Estimated by a model fitted to DFT

Task: estimate the ML-r2SCAN+rVV10 result for orthorhombic chrome carbide (101)/cubic erbium antimonide (100).
Answer: ideal work of separation 2.44 J m-2

Q: What does ML-r2SCAN+rVV10 give for monoclinic Co₂Al₉(101)/cubic LaMg₂(111)?
A: The ideal work of separation is 2.74 J m-2.

Task: estimate the ML-r2SCAN+rVV10 result for tetragonal Nb₄N₅(100)/orthorhombic zirconium monosilicide (010).
Answer: ideal work of separation 1.97 J m-2

Task: estimate the ML-r2SCAN+rVV10 result for tetragonal FeNi(001)/cubic lead selenide (100) (remark: this method failed a lab check: work of separation).
Answer: ideal work of separation 1.86 J m-2